Surrogate-model predictions

Formula & Symmetry & Case & Theory & Result \\
\hline
wurtzite GaN & - & F on N's site next to interstitial N & ML-HSE06 & charge-conserving binding energy for F_N(+2) + N_i(0) → F_N–N_i(+2) 0.75 eV \\
monoclinic HfO2 & P21/c & one Li atom in place of a host Hf atom in the first coordination shell of a single S atom replacing O & ML-estimated HSE06 & charge-neutral pair binding energy 4.7 eV \\